formula & functional & remark & conduction band lineup (second layer measured from the first layer) [eV] \\
\hline
Al0.4375Ga0.5625P0.8125Sb0.1875/GaAs0.3125P0.6875 on GaAs(001) & ML-HSE06+SOC & this method failed a lab check & 0.12 \\
Zn0.4375Cd0.5625Se/MgSe on Zn0.625Cd0.375Se(001) & ML-HSE06+SOC & this method failed a lab check & 0.98 \\
AlAsP (P fraction 0.3125)/InGaP (In fraction 0.625) heterojunction, coherently strained to (110)-oriented GaAs & ML-HSE06+SOC & this method failed a lab check & 0.03 \\
MgSSe (Se fraction 0.6875)/AlGaSb (Al fraction 0.5625) heterojunction, coherently strained to (110)-oriented GaSb & ML-HSE06+SOC & this method failed a lab check & 0.34 \\
InGaAs (In fraction 0.6875)/In$_{0.1875}$Al$_{0.8125}$As$_{0.375}$Sb$_{0.625}$ heterojunction, coherently strained to (110)-oriented GaSb & ML-HSE06+SOC & this method failed a lab check & 1.42 \\
GaSb/GaSb heterojunction, coherently strained to (001)-oriented GaSb & ML-HSE06+SOC & this method failed a lab check & 0.00 \\
Al0.25Ga0.75Sb/InAs0.75P0.25 on AlP(110) & ML-HSE06+SOC & this method failed a lab check & -0.27 \\
In0.0625Al0.5Ga0.4375As/GaAs on GaAs(110) & ML-HSE06+SOC & this method failed a lab check & -0.32 \\
AlSb/Zn$_{0.5}$Cd$_{0.5}$Se$_{0.6875}$Te$_{0.3125}$ heterojunction, coherently strained to (110)-oriented InAs & ML-HSE06+SOC & this method failed a lab check & -0.93 \\
In0.5Ga0.5As0.9375Sb0.0625/In0.1875Ga0.8125As on GaAs(001) & ML-HSE06+SOC & this method failed a lab check & 0.18 \\
InGaAs (In fraction 0.0625)/ZnSe heterojunction, coherently strained to (001)-oriented ZnSe & ML-HSE06+SOC & this method failed a lab check & 0.20 \\
In0.875Al0.125As0.8125Sb0.1875/InAs0.9375P0.0625 on GaAs(110) & ML-HSE06+SOC & this method failed a lab check & -0.05 \\
Zn0.5Cd0.5Se/InP on AlAs0.6Sb0.4(001) & ML-HSE06+SOC & this method failed a lab check & 0.05 \\
GaAsP (P fraction 0.875)/AlAsSb (Sb fraction 0.875) heterojunction, coherently strained to (001)-oriented GaAs & ML-HSE06+SOC & this method failed a lab check & -0.12 \\
Si$_{0.59375}$Ge$_{0.28125}$Sn$_{0.125}$/InGaP (In fraction 0.375) heterojunction, coherently strained to (001)-oriented Si$_{0.5}$Ge$_{0.5}$ & ML-HSE06+SOC & this method failed a lab check & 0.33 \\
InAlAs (In fraction 0.75)/InP heterojunction, coherently strained to (110)-oriented Ge & ML-HSE06+SOC & this method failed a lab check & 0.11 \\
MgS0.75Te0.25/Al0.75Ga0.25As0.5Sb0.5 on AlAs0.125P0.875(001) & ML-HSE06+SOC & this method failed a lab check & -0.14 \\
CdMgS (Cd fraction 0.3125)/Al$_{0.125}$Ga$_{0.875}$As$_{0.1875}$Sb$_{0.8125}$ heterojunction, coherently strained to (110)-oriented InP & ML-HSE06+SOC & this method failed a lab check & 0.20 \\
Al$_{0.0625}$Ga$_{0.9375}$As$_{0.125}$Sb$_{0.875}$/Hg$_{0.4375}$Mg$_{0.5625}$S$_{0.8125}$Se$_{0.1875}$ heterojunction, coherently strained to (110)-oriented AlAs$_{0.625}$Sb$_{0.375}$ & ML-HSE06+SOC & this method failed a lab check & -0.63 \\
Ge/GaAsSb (Sb fraction 0.25) heterojunction, coherently strained to (001)-oriented GaAs & ML-HSE06+SOC & this method failed a lab check & 0.02 \\
MgSTe (Te fraction 0.25)/MgSe heterojunction, coherently strained to (110)-oriented In$_{0.3125}$Al$_{0.6875}$As & ML-HSE06+SOC & this method failed a lab check & -0.05 \\
Si/Al0.3125Ga0.6875P0.625Sb0.375 on GaP(001) & ML-HSE06+SOC & this method failed a lab check & 0.22 \\
Ge/SiGe (Ge fraction 0.5) heterojunction, coherently strained to (001)-oriented In$_{0.5625}$Al$_{0.4375}$P & ML-HSE06+SOC & this method failed a lab check & -0.22 \\
GeSn (Sn fraction 0.125)/CdMgS (Cd fraction 0.125) heterojunction, coherently strained to (001)-oriented GaAs & ML-HSE06+SOC & this method failed a lab check & 0.51 \\